## As2 Mg1 O8 Ti1 (Cmm2, #35), neutral As vacancy defect (Vac_As), under arsenic-rich conditions
ML-r2SCAN results
unrelaxed defect formation energy: 13.1 eV

## BaZnTe2O7 (Ama2), neutral Te vacancy, Te-rich
ML-r2SCAN results
unrelaxed defect formation energy: 8.8 eV

## Mn1 Pd7 (Fm-3m, #225), neutral Pd vacancy defect (Vac_Pd), under palladium-rich conditions
ML-r2SCAN results
unrelaxed defect formation energy: 1.40 eV

## Na2CdGeSeS3 (Cm), neutral Cd vacancy, Cd-rich
ML-r2SCAN results
unrelaxed defect formation energy: 4.00 eV

## HfSe2 (P213), neutral Se vacancy, Se-rich
ML-r2SCAN+rVV10 results
unrelaxed defect formation energy: 4.02 eV

## Cu13 Ga2 (C2/m, #12), neutral Ga vacancy defect (Vac_Ga), under gallium-rich conditions
ML-r2SCAN results
unrelaxed defect formation energy: 1.67 eV

## AgAlSe2 (I-42d), neutral Se vacancy, Se-rich
ML-r2SCAN results
unrelaxed defect formation energy: 4.29 eV

## CaPbAl4O8 (P21), neutral Pb vacancy, Pb-rich
ML-r2SCAN results
unrelaxed defect formation energy: 7.4 eV

## Ge6 In21 Mg44 Sn4 (F-43m, #216), neutral In vacancy defect (Vac_In), under indium-rich conditions
ML-r2SCAN results
unrelaxed defect formation energy: 0.95 eV

## Ni1 O7 Si2 Zn2 (Cmcm, #63), neutral Ni vacancy defect (Vac_Ni), under nickel-rich conditions
ML-r2SCAN results
unrelaxed defect formation energy: 5.9 eV

## Bi1 Ni1 Zn1 (F-43m, #216), neutral Bi vacancy defect (Vac_Bi), under bismuth-rich conditions
ML-r2SCAN results
unrelaxed defect formation energy: 2.45 eV

## O20 Si1 Y12 (I23, #197), neutral O vacancy defect (Vac_O), under oxygen-rich conditions
ML-r2SCAN results
unrelaxed defect formation energy: 6.6 eV

## MgInIrO6 (P-31c), neutral Mg vacancy, Mg-rich
ML-r2SCAN results
unrelaxed defect formation energy: 9.3 eV

## Cu2 O5 Tl2 (Pna2₁, #33), neutral Cu vacancy defect (Vac_Cu), under copper-rich conditions
ML-r2SCAN results
unrelaxed defect formation energy: 3.56 eV

## As7 Ir3 (Im-3m, #229), neutral Ir vacancy defect (Vac_Ir), under iridium-rich conditions
ML-r2SCAN results
unrelaxed defect formation energy: 3.95 eV

## Ba1 Ca2 F1 Ga1 O4 (I4/mcm, #140), neutral Ga vacancy defect (Vac_Ga), under gallium-rich conditions
ML-r2SCAN results
unrelaxed defect formation energy: 9.8 eV

## orthorhombic In₂W₃O₁₂, neutral W vacancy defect (Vac_W), under tungsten-rich conditions
ML-r2SCAN results
unrelaxed defect formation energy: 19.4 eV

## Al1 Sc3 (Pm-3m, #221), neutral Al vacancy defect (Vac_Al), under aluminum-rich conditions
ML-r2SCAN results
unrelaxed defect formation energy: 3.29 eV

## Ge4 Rh8 Zn5 (Cmmm, #65), neutral Zn vacancy defect (Vac_Zn), under zinc-rich conditions
ML-r2SCAN results
unrelaxed defect formation energy: 1.23 eV

## Ac4 Pt1 S3 (Cmmm, #65), neutral S vacancy defect (Vac_S), under sulfur-rich conditions
ML-r2SCAN+rVV10 results
unrelaxed defect formation energy: 5.2 eV

## ordered SbTe₀.₅Se₀.₅ (Immm, #71), neutral Se vacancy defect (Vac_Se), under selenium-rich conditions
ML-r2SCAN+rVV10 results
unrelaxed defect formation energy: 1.21 eV

## Sc3MnAu3Zn2 (P-62m), neutral Sc vacancy, Sc-rich
ML-r2SCAN results
unrelaxed defect formation energy: 2.97 eV

## Te4 Ti2 V1 (C2/m, #12), neutral vanadium vacancy defect (Va_V), under vanadium-rich conditions
ML-r2SCAN results
unrelaxed defect formation energy: 0.91 eV

## Dy1 Pb1 Pd1 (P6₃mc, #186), neutral Pd vacancy defect (Vac_Pd), under palladium-rich conditions
ML-r2SCAN results
unrelaxed defect formation energy: 1.37 eV

## Cr1 O11 Sr3 Zn5 (R3, #146), neutral Zn vacancy defect (Vac_Zn), under zinc-rich conditions
ML-r2SCAN results
unrelaxed defect formation energy: 6.2 eV

## Al2 La3 N5 (P2₁/c, #14), neutral La vacancy defect (Vac_La), under lanthanum-rich conditions
ML-r2SCAN results
unrelaxed defect formation energy: 9.9 eV

## Cr1 P1 V1 (Ima2, #46), neutral P vacancy defect (Va_P), under phosphorus-rich conditions
ML-r2SCAN results
unrelaxed defect formation energy: 4.00 eV

## Nb5Cu (Fm-3m), neutral Cu vacancy, Cu-rich
ML-r2SCAN results
unrelaxed defect formation energy: 1.97 eV

## Mo2 N1 (P-31m, #162), neutral Mo vacancy defect (Vac_Mo), under molybdenum-rich conditions
ML-r2SCAN results
unrelaxed defect formation energy: 1.75 eV

## La3 Ni1 Sb5 (P6₃/mcm, #193), neutral La vacancy defect (Vac_La), under lanthanum-rich conditions
ML-r2SCAN+rVV10 results
unrelaxed defect formation energy: 5.2 eV

## Fr2 O1 Se2 Sn1 (C2/m, #12), neutral Fr vacancy defect (Vac_Fr), under francium-rich conditions
ML-r2SCAN+rVV10 results
unrelaxed defect formation energy: 4.50 eV

## ordered GaAs₀.₂₅Sb₀.₇₅ (P1, #1), neutral Sb vacancy defect (Vac_Sb), under antimony-rich conditions
ML-r2SCAN results
unrelaxed defect formation energy: 3.50 eV